Surrogate-model predictions

Q: What does estimated HSE06 give for the Vac_O-Zr_i associate in ordered Hf0.5Zr0.5O2 in Pc, #7 (compositionally ordered alloy) (remark: shallow levels aren't counted)?
A: The (2-/4-) transition level above the valence band is 5.45 eV.

Task: estimate the ML-HSE06 result for the Hf_Ce-La_Ce associate in ceria (CeO2) in Fm-3m, #225 (remark: shallow levels aren't counted).
Answer: (+/0) donor level above the valence band 0.77 eV